Machine-learned estimates follow: all values approximate what the named method would give, and none is a calculation or measurement. Some random noise has been added.

Question: For a single tantalum interstitial at the boundary between Si (100) and a film of Ni$_4$B$_3$ (remark: an idealized interface), what is the interface segregation energy in surrogate r²SCAN? Answer: -3.42 eV.
Our surrogate r²SCAN estimate of the interface segregation energy for manganese at an interstitial site at the buried interface of ZrNi$_2$Ga-covered Ge (110) (remark: an idealized interface) is about -2.9 eV.
What does surrogate HSE06 give for the pairing energy (positive means attraction) for neutral defects of the (Y_Sc–Auᵢ) defect complex in cubic scandium oxide (Ia3̄)? 1.1 eV.
Density functional theory with surrogate r²SCAN puts the energy of segregation (dopant at the optimal interface site minus dopant in the semiconductor) for interstitial iron where Zn (hcp) meets Ge (100) (remark: an idealized interface) at -2.25 eV.
In surrogate r²SCAN, the energy of segregation (dopant at the optimal interface site minus dopant in the semiconductor) associated with nitrogen on a host lattice site at the interface between ScSn$_2$ and Si (110) (remark: an idealized interface) is -2.5 eV.
The table lists the surrogate HSE06 binding energy (positive if they attract) (between neutral defects) for B_{i}-Si_{In} in InGaZnO4 (indium gallium zinc oxide) (P2/m, an ordered alloy) as about 0.4 eV.
Modelling an interface holding hydrogen at 2.7 atoms per nm² between K (110) and Sc-terminated ScB$_2$ (0001) (remark: this method has passed no lab check, and failed one on pairs that react) with surrogate r2SCAN+rVV10, one finds that the relaxed separation work (lower of the values for leaving the impurity on the film or on the substrate) is 0.6 J/m².
Within surrogate HSE06, the E_b (positive if bound) for neutral defects for an O–Na defect pair (O_i–Na_i) in cassiterite (tin(IV) oxide) comes to 1.0 eV.
Q: What is the surrogate HSE06 interstitial binding energy (relative to the existing neutral cluster and a distant neutral interstitial, positive if bound) for one lithium atom in an interstitial position added to a vacancy whose nearest neighbours include four N in diamond cubic silicon (Fd-3m, #227)? A: 1.6 eV.
For YF$_3$ (001) coated with Sn (100), with a sheet density of 5.7e14 nitrogen atoms per cm² at the boundary (remark: this method failed a lab check: a work of adhesion's change between two substrates), the separation energy per unit area (after relaxation, impurity kept on the side that minimizes the energy) expected from surrogate r2SCAN+rVV10 is about 0.9 J/m².
As for the aluminum-on-Si substitution where Yb (fcc) meets SiGe (100) (remark: an idealized interface), the interface segregation energy (lowest-energy interface site minus semiconductor bulk site) with surrogate r²SCAN comes out at -0.7 eV.
The surrogate HSE06 data give the binding energy (positive if they attract) (between neutral defects) for the Hᵢ-Moᵢ complex in ferroelectric orthorhombic HfO₂ as 0.2 eV.
